Be3CdPoSe3 (P2/m) | ML-r²SCAN | crystallographic density Dx 5.57 g/cm³
FePPd (Cmcm) | ML-r²SCAN | crystallographic density Dx 8.06 g/cm³
Al28Cr2CoCu (P-6m2) | ML-r²SCAN | crystallographic density Dx 3.30 g/cm³
Hg3S4Tl2 (P-43m) | ML-r²SCAN | crystallographic density Dx 7.80 g/cm³
BiH3 (Pnma) | ML-r²SCAN | crystallographic density Dx 6.18 g/cm³
PbSe4Sn (I-4m2) | ML-r²SCAN | crystallographic density Dx 6.06 g/cm³
HfO8Ti3 (P-4m2) | ML-HSE | crystallographic density Dx 5.49 g/cm³
GaNa5S8 (F-43m) | ML-r²SCAN | crystallographic density Dx 2.30 g/cm³
DyNaTe2 (R-3m) | ML-r2SCAN+rVV10 | crystallographic density Dx 5.96 g/cm³
GdPd6Sn (Fm-3m) | ML-r²SCAN | crystallographic density Dx 11.3 g/cm³
Fe3Nb4 (P-3m1) | ML-r²SCAN | crystallographic density Dx 8.41 g/cm³
At20C28Cl6FeN4 (P-1) | ML-r2SCAN+rVV10 | crystallographic density Dx 5.87 g/cm³
BY5 (Pmmn) | ML-r²SCAN | crystallographic density Dx 4.37 g/cm³
Mn3O6Zr (R3) | ML-r²SCAN | crystallographic density Dx 5.24 g/cm³
BaGeHfMgN2 (P1) | ML-r²SCAN | crystallographic density Dx 6.28 g/cm³
CsNiPb5AlGe2 (P3m1) | ML-r²SCAN | crystallographic density Dx 7.65 g/cm³
Cu4La3NbTl2Y2 (I4/mcm) | ML-r²SCAN | crystallographic density Dx 7.79 g/cm³
Au2F11Pd4S2 (Cmme) | ML-r²SCAN | crystallographic density Dx 5.88 g/cm³
Al11AuMg17 (Cm) | ML-r²SCAN | crystallographic density Dx 2.70 g/cm³
BiLa6Sn (Pmm2) | ML-r²SCAN | crystallographic density Dx 7.21 g/cm³
Au8Ga3Ti5 (Pmmm) | ML-r²SCAN | crystallographic density Dx 12.7 g/cm³
Ca6Hf3S14Sn2 (P-3m1) | ML-vdW-DF-cx | crystallographic density Dx 4.18 g/cm³
Zn2InGaO5 (P63/mmc) | ML-r²SCAN | crystallographic density Dx 6.19 g/cm³
ScSr4 (Immm) | ML-r²SCAN | crystallographic density Dx 2.62 g/cm³